ML estimates for real and hypothetical materials (not simulated directly):

| Crystal | Theory | Remark | Result |
|---|---|---|---|
| Li₂Te(110)/DyNiSb(110) interface | ML-r2SCAN+rVV10 with HSE06 band edges | 4f levels left out | valence band discontinuity ΔE_v (positive if higher in Li₂Te) -1.96 eV |
| F-43m AlAs(110) on Fd-3m MgSc2S4(110) | ML-r2SCAN+rVV10 with HSE06 band edges | - | valence band discontinuity ΔE_v (positive if higher in AlAs) 1.52 eV |
| NaCl(100)/RbLuSe₂(112̄0) interface | ML-r2SCAN+rVV10 with HSE06 band edges | - | valence band discontinuity ΔE_v (positive if higher in NaCl) -3.28 eV |
| P3121 GeO2(10-10) on I4/mmm Bi2O2Se(103) | ML-r2SCAN+rVV10 with HSE06 band edges | - | valence band discontinuity ΔE_v (positive if higher in GeO₂) -2.71 eV |
| R3m InSe(0001) on I4/mmm Bi2O2Se(112), fit 4 | ML-r2SCAN+rVV10 with HSE06 band edges | - | valence band discontinuity ΔE_v (positive if higher in InSe) -0.36 eV |
| RuAl₂(001)/Bi₂TeO₆(010) interface | ML-r2SCAN+rVV10 with HSE06 band edges | - | valence band discontinuity ΔE_v (positive if higher in RuAl₂) 2.84 eV |
| Lu₂SiO₅(111̄)/SrSnO₃(001) interface | ML-r2SCAN+rVV10 with HSE06 band edges | - | valence band discontinuity ΔE_v (positive if higher in Lu₂SiO₅) 0.07 eV |
| LiF(100)/Te(101̄0) interface | ML-r2SCAN+rVV10 with HSE06 band edges | - | valence band discontinuity ΔE_v (positive if higher in LiF) -4.84 eV |
| Sr₂NI(101̄4)/HfSe₂(0001) interface | ML-r2SCAN+rVV10 with HSE06 band edges | - | valence band discontinuity ΔE_v (positive if higher in Sr₂NI) 0.35 eV |
| Ca₃SnO(110)/FeAs₂(010) interface | ML-r2SCAN+rVV10 with HSE06 band edges | - | valence band discontinuity ΔE_v (positive if higher in Ca₃SnO) 1.21 eV |
| Fd-3m MgSc2S4(100) on Pnnm RuP2(101) | ML-r2SCAN+rVV10 with HSE06 band edges | - | valence band discontinuity ΔE_v (positive if higher in MgSc₂S₄) -1.27 eV |
| PdSe₂(001)/K₂PtCl₆(111) interface | ML-r2SCAN+rVV10 with HSE06 band edges | - | valence band discontinuity ΔE_v (positive if higher in PdSe₂) 2.23 eV |
| hexagonal MoS₂(0001)/Ba₂NF(0001) interface | ML-r2SCAN+rVV10 with HSE06 band edges | - | valence band discontinuity ΔE_v (positive if higher in MoS₂) -0.62 eV |
| Fm-3m LiCl(100) on P-6m2 InSe(0001), fit 2 | ML-r2SCAN+rVV10 with HSE06 band edges | - | valence band discontinuity ΔE_v (positive if higher in LiCl) -2.26 eV |
| Bi₂Te₃(0001)/trigonal Pr₂O₃(0001) interface | ML-r2SCAN+rVV10 with HSE06 band edges | 4f levels left out | valence band discontinuity ΔE_v (positive if higher in Bi₂Te₃) 1.13 eV |
| Al₄C₃(0001)/YNiSb(110) interface | ML-r2SCAN+rVV10 with HSE06 band edges | - | valence band discontinuity ΔE_v (positive if higher in Al₄C₃) -1.33 eV |
| RbTbS₂(0001)/AgInS₂(110) interface | ML-r2SCAN+rVV10 with HSE06 band edges | 4f levels left out | valence band discontinuity ΔE_v (positive if higher in RbTbS₂) 1.31 eV |
| KNiF₃(100)/PdS₂(001) interface | ML-r2SCAN+rVV10 with HSE06 band edges | - | valence band discontinuity ΔE_v (positive if higher in KNiF₃) -2.13 eV |
| NdGaO₃(110)/cubic CdSe(110) interface | ML-r2SCAN+rVV10 with HSE06 band edges | 4f levels left out | valence band discontinuity ΔE_v (positive if higher in NdGaO₃) -1.95 eV |
| LaBO₃(011)/As₂Te₃(001) interface | ML-r2SCAN+rVV10 with HSE06 band edges | - | valence band discontinuity ΔE_v (positive if higher in LaBO₃) -2.03 eV |
| Ge(110)/MnTiO₃(011̄2) interface | ML-r2SCAN+rVV10 with HSE06 band edges | - | valence band discontinuity ΔE_v (positive if higher in Ge) 2.24 eV |
| SiC(110) (F4̄3m)/CaCd₂P₂(0001) interface | ML-r2SCAN+rVV10 with HSE06 band edges | - | valence band discontinuity ΔE_v (positive if higher in SiC) -0.78 eV |
| Pnma Sb2Se3(101) on Pnma LaScO3(001), fit 2 | ML-r2SCAN+rVV10 with HSE06 band edges | - | valence band discontinuity ΔE_v (positive if higher in Sb₂Se₃) 1.75 eV |
| CsN₃(112)/Sr₂Sn(001) interface, fit 2 | ML-r2SCAN+rVV10 with HSE06 band edges | - | valence band discontinuity ΔE_v (positive if higher in CsN₃) -4.47 eV |
| SiGe(110)/MoSe₂(0001) interface, fit 2 | ML-r2SCAN+rVV10 with HSE06 band edges | - | valence band discontinuity ΔE_v (positive if higher in SiGe) 0.38 eV |
| ThOSe(001)/K₂MgH₄(001) interface | ML-r2SCAN+rVV10 with HSE06 band edges | - | valence band discontinuity ΔE_v (positive if higher in ThOSe) -1.04 eV |
| CaI₂(0001)/SiO₂(101) (I4̄2d) interface | ML-r2SCAN+rVV10 with HSE06 band edges | - | valence band discontinuity ΔE_v (positive if higher in CaI₂) 3.16 eV |
| Ca₂Sn(100)/monoclinic Ga₂O₃(100) interface | ML-r2SCAN+rVV10 with HSE06 band edges | - | valence band discontinuity ΔE_v (positive if higher in Ca₂Sn) 4.39 eV |
| Fm-3m LiI(100) on I-42d ZnGeP2(110) | ML-r2SCAN+rVV10 with HSE06 band edges | - | valence band discontinuity ΔE_v (positive if higher in LiI) -1.22 eV |
| F-43m SiGe(110) on I4/mmm Ba4As2O(001) | ML-r2SCAN+rVV10 with HSE06 band edges | - | valence band discontinuity ΔE_v (positive if higher in SiGe) 0.34 eV |
| ThO₂(110)/La₂TiO₅(100) interface, fit 2 | ML-r2SCAN+rVV10 with HSE06 band edges | - | valence band discontinuity ΔE_v (positive if higher in ThO₂) -0.03 eV |
| GeAsSe(001)/RbErS₂(0001) interface | ML-r2SCAN+rVV10 with HSE06 band edges | 4f levels left out | valence band discontinuity ΔE_v (positive if higher in GeAsSe) -1.52 eV |